ML estimates for known or invented materials

SrAl₂SiN₄ (I4̄) by ML-r2SCAN -> ion-clamped dielectric constant 4.6
NaV₅P₃Cl₄O₁₃ (C2) by ML-HSE06 -> ion-clamped dielectric constant 3.0
Dy2Te4SO14 (P21) by ML-r2SCAN -> ion-clamped dielectric constant (r²SCAN) 3.7
Zn2PN6 (P3) by ML-r2SCAN -> ion-clamped dielectric constant 3.9
Y2ScVO6 (R3) by ML-HSE06 -> ion-clamped dielectric constant 4.1
ZnIn₂Se₃ (P3m1) by ML-r2SCAN and r2SCAN+rVV10 -> ion-clamped dielectric constant 7.5
EuHoO₂F₂ (R3̄m) by ML-r2SCAN and r2SCAN+rVV10 -> ion-clamped dielectric constant 3.6
YbMoO₄ (P2₁/m) by ML-PBEsol+U -> ion-clamped dielectric constant 8.0
ordered Ti₀.₂₅Zr₀.₇₅O₂ (P6̄) by ML-r2SCAN -> ion-clamped dielectric constant (r²SCAN) 5.6
FeHF (Cmcm) by ML-r2SCAN+U+rVV10 and HSE06 -> ion-clamped dielectric constant 3.1
kesterite Li₂CuPS₄ by ML-r2SCANh -> ion-clamped dielectric constant 4.7
Ga2Te5 (Cc) by ML-r2SCAN+rVV10 and HSE06 -> ion-clamped dielectric constant 12
C17H16N2O (Pmmn) by ML-r2SCAN -> ion-clamped dielectric constant 2.9
CO (Pnnm) by ML-r2SCAN -> ion-clamped dielectric constant 2.9
Mg₃CdHg₂S₆ (P2₁/m) by ML-r2SCAN -> ion-clamped dielectric constant 5.6
K₃ScV₂O₈ (Pmn2₁) by ML-r2SCAN+rVV10 and HSE06 -> ion-clamped dielectric constant 3.2